# Surrogate-model predictions for materials that may not exist (not simulated directly)

ML-r2SCAN and HSE06 predicts that LiTlS (R-3m) has an optical dielectric constant of 6.80.